Calculated results with some random noise added

wurtzite aluminum nitride, Sc–Si defect pair (ScAl–SiAl)
functional: approximate HSE06 hybrid DFT
E_b (Sc_Al^0 + Si_Al^+1 → (Sc_Al-Si_Al)^+1, positive means attraction): 0.42 eV

wurtzite gallium(III) nitride (P63mc, hexagonal), C–C defect pair (CN–CN)
functional: approximate HSE06 hybrid DFT
remark: C_N–C_N(+4) may not be converged; the host may rearrange around C_N–C_N(+4); the host may rearrange around C_N(+3)
E_b (C_N^+1 + C_N^+3 → (C_N-C_N)^+4, positive means attraction): 3.64 eV